Every entry in this file is a machine-learned estimate of what the listed functional would return, not a calculated or measured result. Some random noise has been added.

The ML-predicted DFT-r2SCAN value of the best-site segregation energy for silicon occupying one Ge site at the buried interface of Ga$_2$O$_3$-covered Ge (001) (remark: an idealized interface; a learned potential made the glass) is -1.96 eV.
For the titanium interstitial located at the Ge (111)/Ca$_5$Si$_3$ (relaxed from COD 1525743) boundary (remark: an idealized interface), the segregation energy (negative when the best interface site is more stable than a site inside the semiconductor) expected from ML-predicted DFT-r2SCAN is -1.6 eV.
The value we adopt for the ML-predicted DFT-r2SCAN segregation energy (final minus initial energy as the dopant leaves the semiconductor interior for the best interface site) of an interstitial manganese atom sitting between the Ho$_2$Si$_2$O$_7$ film and the Si (001) surface (remark: an idealized interface; a learned potential made the glass) is about 0.2 eV.
Checked the ML-predicted DFT-r2SCAN minimum segregation energy (interface minus semiconductor interior, at the most favourable site) for an extra sulfur atom between lattice sites at the buried interface of SiO$_{1.22}$N$_{0.52}$-covered Si (001) (remark: an idealized interface; a learned potential made the glass) and got -2.1 eV.
